Formula, Symmetry, Theory, Highest plasma frequency ωp in any direction [eV]
trigonal BaLa2CuPd2S5, P3m1, ML-r²SCAN+rVV10, 2.5
tetragonal Ni2Ti2TlSi, P4mm, ML-r2SCAN, 3.1
tetragonal Zr2Al3SiAuN2, P4/mmm, ML-r2SCAN, 4.4
tetragonal Zr2TiC, P4/mmm, ML-r2SCAN, 3.0